Machine-learning estimates, not calculations

monoclinic SrSiO3(11-1)/orthorhombic YAlO3(001)
functional: surrogate r2SCAN+rVV10
interfacial work of separation: 0.9 J m-2

bcc Cr(100)/hexagonal MoN(10-10)
functional: surrogate r2SCAN+rVV10
interfacial work of separation: 3.7 J m-2

cubic HfRu(110)/C15 NdPt2(100)
functional: surrogate r2SCAN+rVV10
interfacial work of separation: 3.7 J m-2

hexagonal ScB2(10-11)/cubic Ca(111)
functional: surrogate r2SCAN+rVV10
interfacial work of separation: 1.9 J m-2

cubic LiBr(100)/spinel ZnRh2O4(100)
functional: surrogate r2SCAN+rVV10
interfacial work of separation: 0.8 J m-2

orthorhombic CaCl2(110)/tetragonal InGaAs2(100) [zincblende (110)]
functional: surrogate r2SCAN+rVV10
interfacial work of separation: 0.3 J m-2

P-3m1 Ta2C(01-11) on F-43m TiPtSn(110)
functional: surrogate r2SCAN+rVV10
remark: this method failed a lab check: work of separation
interfacial work of separation: 3.1 J m-2

P21/c Co2Al9(001) on Pm-3m VRh3(100)
functional: surrogate r2SCAN+rVV10
interfacial work of separation: 6 J m-2

half-Heusler YPtSb(100)/tetragonal MnF2(110)
functional: surrogate r2SCAN+rVV10
interfacial work of separation: 1.1 J m-2

tetragonal NbP(103)/orthorhombic Ti3B4(001)
functional: surrogate r2SCAN+rVV10
interfacial work of separation: 3.5 J m-2

hexagonal Zr(10-11)/rhombohedral Ni3S2(01-12)
functional: surrogate r2SCAN+rVV10
interfacial work of separation: 4.2 J m-2

fcc Cu(100)/hexagonal Ti3Se4(11-20)
functional: surrogate r2SCAN+rVV10
interfacial work of separation: 1.1 J m-2

cubic HfN(100)/bcc Li(100)
functional: surrogate r2SCAN+rVV10
interfacial work of separation: 1.5 J m-2

P42/nmc HfO2(100) on Pm-3m Sr3BiN(100)
functional: surrogate r2SCAN+rVV10
interfacial work of separation: 1.5 J m-2

hexagonal Ru(0001)/orthorhombic InPO4(112)
functional: surrogate r2SCAN+rVV10
remark: this method failed a lab check: work of separation
interfacial work of separation: 1.4 J m-2

tetragonal Ga2AsP(112) [zincblende (110)]/orthorhombic Ag2SO4(011)
functional: surrogate r2SCAN+rVV10
interfacial work of separation: 1.3 J m-2

Fddd TiGe2(010) on P63/mmc Re(10-10)
functional: surrogate r2SCAN+rVV10
interfacial work of separation: 3.7 J m-2

cubic TmAu(110)/rhombohedral B(10-11)
functional: surrogate r2SCAN+rVV10
remark: this method failed a lab check: work of separation
interfacial work of separation: 3.2 J m-2

tetragonal ZrS(001)/wolframite InNbO4(010)
functional: surrogate r2SCAN+rVV10
remark: this method failed a lab check: work of separation
interfacial work of separation: 1.4 J m-2

Na(110) on Bi2O3(010) (bismite structure)
functional: surrogate r2SCAN+rVV10
remark: this method failed a lab check: a work of adhesion's change between two substrates
interfacial work of separation: 0.6 J m-2

Re(0001) on NaF(001) (rock salt structure)
functional: surrogate r2SCAN+rVV10
remark: this method failed a lab check: a work of adhesion's change between two substrates
interfacial work of separation: 0.4 J m-2

C15 YRh2(111)/monoclinic MgV2O6(001)
functional: surrogate r2SCAN+rVV10
remark: this method failed a lab check: work of separation
interfacial work of separation: 3.1 J m-2

Fm-3m Cu(110) on Fm-3m LiBr(100)
functional: surrogate r2SCAN+rVV10
remark: this method failed a lab check: work of separation
interfacial work of separation: 0.5 J m-2

cubic LuS(100)/orthorhombic BaPdS2(010)
functional: surrogate r2SCAN+rVV10
remark: this method failed a lab check: work of separation
interfacial work of separation: 1.1 J m-2